formula  space group  system  method  remark  (+/0) level relative to the valence band maximum [eV]
Na$_2$In$_2$Se$_3$S  C2, monoclinic  indium on the sodium site (InNa)  ML-hybrid DFT (HSE06)  further charges may be stable  1.84
ScN  F$\bar{4}$3m, cubic  scandium interstitial ($\mathrm{Sc_{i}}$)  ML-r²SCAN with HSE06 band edges  further charges may be stable  3.26